Estimates from a network trained on simulations for materials that may not exist (not simulated directly)

With ML-r²SCAN+rVV10, we obtain for tetragonal Cs3Sn3AuBr9F2 (I4/mmm, tetragonal) a hole effective mass mh* in the (001) plane of 0.253 m0.
Calculations on hexagonal Ta3C2As (P63/mmc, hexagonal) with ML-r2SCAN yield a B/G of 1.72.
With ML-r2SCAN, we obtain for monoclinic VSn13 (C2/m, monoclinic) a width of the hyperbolic region of 0.000 eV.
Calculations on orthorhombic Sc5V5Si6 (Amm2, orthorhombic) with ML-r2SCAN yield a degree of spin polarisation at the Fermi energy of 3 %.